Estimated by a model fitted to DFT

1. TiS3(001) [P21/m]/AgYTe2(001) [P-421m] junction: estimated r2SCAN+rVV10 ideal work of separation 0.25 J/m^2
2. Y2BiO2(001) [I4/mmm]/MgIn2S4(100) [Fd-3m] junction: estimated r2SCAN+rVV10 (remark: this method failed a lab check: work of separation) ideal work of separation 2.82 J/m^2
3. Nb5Si3(110) [I4/mcm]/Al2O3(01-12) [R-3c] junction: estimated r2SCAN+rVV10 (remark: this method failed a lab check: work of separation) ideal work of separation 2.35 J/m^2
4. RuO2(100) [P42/mnm]/MgB4(101) [Pnma] junction: estimated r2SCAN+rVV10 (remark: this method failed a lab check: work of separation) ideal work of separation 2.76 J/m^2
5. R32 Ni3S2(01-12) on I4/m Ti5Se4(110): estimated r2SCAN+rVV10 ideal work of separation 1.35 J/m^2
6. ScSi(010) [Cmcm]/CaSO4(100) [Cmcm] junction: estimated r2SCAN+rVV10 (remark: this method failed a lab check: work of separation) ideal work of separation 0.66 J/m^2
7. Nb(110) [Im-3m]/PtGe(011) [Pnma] junction: estimated r2SCAN+rVV10 ideal work of separation 3.42 J/m^2
8. NbRu(101) [P4/mmm]/MnGa(001) [P4/mmm] junction: estimated r2SCAN+rVV10 ideal work of separation 4.17 J/m^2
9. TaN-terminated Ta2N(11−21)–Na(110) interface: estimated r2SCAN+rVV10 (remark: this method has passed no lab check, and failed one on pairs that react) ideal work of separation 1.2 J/m^2
10. ZrGe2(010) [Cmcm]/ZrNi3(0001) [P63/mmc] junction: estimated r2SCAN+rVV10 ideal work of separation 3.4 J/m^2
11. Nb(110) [Im-3m]/Ag2ZnSnS4(103) [I-42m] junction: estimated r2SCAN+rVV10 (remark: this method failed a lab check: work of separation) ideal work of separation 3.06 J/m^2
12. Hf(0001) [P63/mmc]/TaSi2(10-10) [P6422] junction: estimated r2SCAN+rVV10 ideal work of separation 4.15 J/m^2
13. NbTe4(100) [P4/mcc]/Ag3PS4(100) [Pmn21] junction: estimated r2SCAN+rVV10 (remark: this method failed a lab check: work of separation) ideal work of separation 0.53 J/m^2
14. Nb5N6(0001) [P63/mcm]/TaN(10-10) [P-62m] junction: estimated r2SCAN+rVV10 ideal work of separation 3.19 J/m^2
15. I-4 Ni3P(110) on Fm-3m NdSb(100): estimated r2SCAN+rVV10 ideal work of separation 1.84 J/m^2
16. TiSi2(021) [Cmcm]/NbSe3(10-1) [P21/m] junction: estimated r2SCAN+rVV10 ideal work of separation 0.73 J/m^2